Crystal & Space group & Method & IP [eV] \\
\hline
BiSbSiO₆(0001) surface & #149 & ML-DFT (r2SCAN) & 5.33 \\